{"compound": "MgInGeN3", "space_group": "P2_1, No. 4", "method": "ML-r2SCAN", "bulk modulus B [GPa]": 155}
{"compound": "ScAlTeAs3S9", "space_group": "C2/m, No. 12", "method": "ML-r2SCAN+rVV10", "bulk modulus B [GPa]": 24.2}
{"compound": "NaCrGe2O6 pyroxene", "method": "ML-r2SCAN+U", "bulk modulus B [GPa]": 106}
{"compound": "KAg3O4", "space_group": "Pm-3n, No. 223", "method": "ML-r2SCAN", "bulk modulus B [GPa]": 120}
{"compound": "Sr2PdGa3", "space_group": "P2_1, No. 4", "method": "ML-r2SCAN", "bulk modulus B [GPa]": 50.5}
{"compound": "U3Ti", "space_group": "P42/n", "method": "ML-r2SCAN+rVV10", "bulk modulus B [GPa]": 128}
{"compound": "BaSn2Cu2ZnSi3", "space_group": "Pmm2", "method": "ML-LDA", "bulk modulus B [GPa]": 79}
{"compound": "CeVO4F", "space_group": "Pnma, No. 62", "method": "ML-r2SCAN+U", "bulk modulus B [GPa]": 100}
{"compound": "Cs2La4Y2Ge5Se7", "space_group": "P1", "method": "ML-r2SCAN", "bulk modulus B [GPa]": 32.8}
{"compound": "AgScV2Te4", "space_group": "P2/m, No. 10", "method": "ML-r2SCAN", "bulk modulus B [GPa]": 58}
{"compound": "MgIr3", "space_group": "P6_3/mmc, No. 194", "method": "ML-r2SCAN", "bulk modulus B [GPa]": 252}
{"compound": "V3Zn2Ga3Rh8", "space_group": "P2_1/m, No. 11", "method": "ML-r2SCAN", "bulk modulus B [GPa]": 214}